Output of a DFT surrogate for known or invented materials

Calculations on Sn4As3 on Si(111) with ML-r2SCAN with HSE06 band edges (remark: this method failed a lab check) yield a φ_Bn of 0.55 eV.
With ML-r2SCAN+rVV10, we obtain for Y₇MgMn₇Tl₂Si₇Se₂₃ (space group #35) a m_h of 2.51 m0.
With ML-r2SCAN+U, we obtain for Fr₃Co₃OF₁₁ (space group #85) (at 300 K) a lattice thermal conductivity κ_pure of isotopically pure material of 0.99 W/(m K).
With ML-r2SCAN with HSE06 band edges, we obtain for a Nb-on-Ba antisite defect (NbBa) in Ba₄Nb₂O₉ (space group #176) (in the growth that favours it most) (remark: further charges may be stable) a formation energy ΔE_f with the Fermi level at the center of the bandgap of -0.22 eV.